# Surrogate-model predictions for possibly hypothetical materials

- TeSnF₆ (space group C2/m), T/K = 300: ML-r2SCAN+rVV10 coherences' conductivity κ_C as a percentage of total lattice thermal conductivity 33.6
- BH14C14N3O9 (space group P3): ML-r2SCAN+rVV10 shifted to the HSE06 gap optical absorption coefficient for vertical transitions at a wavelength of 589 nm 0.0 per μm
- In₄WRhSc₂ (space group Amm2): ML-r2SCAN position of the reflectivity dip 501 nm
- In₀.₃₁₂₅Ga₀.₆₈₇₅As₀.₇₅Sb₀.₂₅/InₓGa₁₋ₓAs (x = 0.5625) interface, (001) orientation, at the in-plane lattice constant of In₀.₅₄Al₀.₄₆As: ML-HSE06+SOC estimated energy gap of In₀.₅₆₂₅Ga₀.₄₃₇₅As 0.592 eV
- GeRh₅ (space group Cmmm): ML-r2SCAN interband contribution to ε_2 at 2 eV 32.6
- diopside-type MgCaGe₂O₆, point defect Eu_Ca: ML-HSE06 (remark: further charges may be stable) transition level ε(0/+) measured down from the CBM 1.81 eV
- RhNi₄CuNb₂ (space group P-1): ML-r2SCAN largest spin magnetic moment in an atom-centered sphere 0.29 Bohr magnetons
- Y₉Te₂ (space group Cmc2₁): ML-r2SCAN total DOS at the Fermi energy calculated with SOC 0.70 per eV per atom